# Predictions of a model fitted to DFT for materials that may not exist

1. Hf5ON4 (010) (Immm, orthorhombic): ML-r²SCAN electron work function 2.11 eV
2. amorphous La88Zr12 oxide: ML-r2SCAN+rVV10 (remark: a learned potential made the glass) elastic modulus 82 GPa
3. Pt3Sn(111)/SnO2-terminated BaSnO3(001) stack: ML-r2SCAN+rVV10 (remark: this method failed a lab check) reversible work per unit area to separate the interface into two free surfaces 1.60 J/m^2
4. ZnHf (Pm-3m, cubic), neutral V_{Hf} center, Hf-rich: ML-r²SCAN ΔE_f 2.15 eV